Approximate values from a learned model for materials that may not exist (not calculations):

Formula & Space group & System & Theory & Remark & Result \\
\hline
K$_{15}$Al(BF$_4$)Cl$_{15}$ & R3m & - & ML-r2SCAN+rVV10 & - & shear modulus μ 8.9 GPa \\
TiTaGe & P4/nmm & neutral tantalum-site vacancy, Ta-rich chemical potentials & ML-DFT (r2SCAN) & - & ΔE$_f$ 2.63 eV \\
R-3m PtCoO$_2$ (0001) on I4/mmm Bi$_2$O$_2$Se (112) & - & - & ML-r2SCAN+rVV10 & this method failed a lab check & interfacial work of separation 2.86 J m⁻² \\
Ba$_2$YInTe$_5$ & Cmc2$_1$ & neutral indium-site vacancy, In-rich chemical potentials & ML-r2SCAN+rVV10 & - & ΔE$_f$ 2.87 eV \\
AlAs$_{1-x}$Sb$_x$ (x = 0.375)–InP heterointerface on a (001) InAs$_{0.3125}$P$_{0.6875}$ substrate & - & - & ML-HSE06 + spin-orbit coupling & this method failed a lab check & valence band offset (first layer relative to the second layer) 0.37 eV \\
a-La$_{0.47}$Hf$_{0.41}$Zr$_{0.12}$O$_{1.586}$N$_{0.119}$ & - & - & ML-DFT (r2SCAN) & a learned potential made the glass & ε(0) 23.1 \\
Pt$_2$Si/AlAs (110) contact & - & - & ML-r2SCAN with HSE06 band edges & this method failed a lab check & n-type SBH 0.95 eV \\
AcMnTeO$_6$ & Cc & - & ML-r2SCAN+U & - & bulk modulus K 124 GPa \\
a-Ge$_{35}$Si$_9$Te$_{56}$ & - & - & ML-r2SCAN+D3 & a learned potential made the glass & energy of formation 0.05 eV/atom \\
BaCoRuGe$_2$ & R-3m & - & ML-DFT (r2SCAN) & - & shear modulus μ 43.4 GPa \\
HfGeMoO$_6$ & P4$_2$nm & - & ML-DFT (r2SCAN) & - & ΔH$_f$ -2.51 eV/atom \\
a-(Ta$_2$O$_5$)$_{0.542}$(SiO$_2$)$_{0.333}$(La$_2$O$_3$)$_{0.125}$ & - & - & an ML model of a learned potential & - & mass density 6.02 g/cm³ \\
PdCu2Sb2 & P63/mmc & - & ML-r2SCAN+rVV10 & - & bulk modulus K 113 GPa \\
AlLu on amorphous HfO2 & - & - & ML-DFT (r2SCAN) & a learned potential made the glass; this method failed a lab check & effective work function (EWF) 3.35 eV \\
MgIrPdAl & F-43m & - & ML-DFT (r2SCAN) & - & bulk modulus K 173 GPa \\
P63/mmc Zr2InN(0001) on C2/m As2Te3(100) & - & - & ML-r2SCAN+rVV10 & this method failed a lab check & interfacial work of separation 3.15 J m⁻² \\
Cl in Au at 750 K & - & - & ML-DFT (r2SCAN) & - & segregation free energy at grain boundaries (ΔF$_{seg}$) -0.51 eV \\
NiPtP4 & P21/c & - & ML-r2SCAN+rVV10 & - & bulk modulus K 176 GPa \\
ZnBeSi$_2$N$_4$ & Pna2$_1$ & $\mathrm{V_{N}}$ migration, ion charge: -3, path: the easiest & ML-r2SCAN on a learned potential's paths & - & migration barrier 2.44 eV \\
Zn$_{0.25}$Mg$_{0.75}$S$_{0.1875}$Se$_{0.8125}$–In$_x$Ga$_{1-x}$As (x = 0.75) heterointerface on a (001) GaP substrate & - & - & ML-HSE06 + spin-orbit coupling & this method failed a lab check & conduction band offset (second layer relative to the first layer) -0.67 eV \\
ZrO$_2$/crystalline MoZr interface & - & - & ML-DFT (r2SCAN) & a learned potential made the glass & ideal work of separation with unrelaxed surfaces 3.94 J m⁻² \\
Pd$_4$Pt$_4$Sb & I4/mmm & - & ML-DFT (r2SCAN) & - & ω$_p$ 5.28 eV \\
Sc3B4S & P-6m2 & (10-12) surface & ML-DFT (r2SCAN) & - & surface energy σ 1.93 J m⁻² \\
Dy$_9$S$_8$F$_{11}$ & Imm2 & - & ML-DFT (r2SCAN) & - & isotropic average of the lattice thermal conductivity tensor at 300 K without isotopic disorder (phonon Boltzmann equation, r2SCAN meta-GGA) 2.53 W/m·K \\
V$_2$Fe$_5$RuPt$_6$Rh$_6$ & Cm & - & ML-DFT (r2SCAN) & - & ω$_p$ 3.18 eV \\
Si$_6$P & R-3m & (10-11)-oriented surface & ML-DFT (r2SCAN) & - & ionization potential 5.04 eV \\
Rh$_4$Pt$_2$In$_2$B & I4/mmm & - & ML-DFT (r2SCAN) & - & predicted VBM–CBM gap 0.00 eV \\
In(101) on SrO(001) (rock salt structure) & - & - & ML-r2SCAN+rVV10 with HSE06 band edges & - & n-type SBH 1.78 eV \\
a-La$_{0.6}$Si$_{0.24}$Ti$_{0.16}$O$_{1.344}$N$_{0.237}$ & - & - & ML-r2SCAN+rVV10 & a learned potential made the glass & Young's modulus E 86 GPa \\
β-(In$_x$Ga$_{1-x}$)$_2$O$_3$ (x = 0.125)–β-(Al$_x$Ga$_{1-x}$)$_2$O$_3$ (x = 0.375) heterointerface on a (−201) β-Al$_{0.5}$In$_{0.25}$Y$_{1.25}$O$_3$ substrate & - & - & an ML model of a dielectric-dependent hybrid + spin-orbit coupling & this method failed a lab check & conduction band offset (second layer relative to the first layer) 0.67 eV \\
VH$_2$/AlGaN$_2$ (10-10) contact & - & - & ML-r2SCAN with HSE06 band edges & this method failed a lab check & n-type SBH 1.63 eV \\
Pm-3m HfIr$_3$ (110) contact on Immm Sr$_2$PdO$_3$ (001) & - & - & ML-r2SCAN+rVV10 with HSE06 band edges & this method failed a lab check & n-type SBH 0.44 eV \\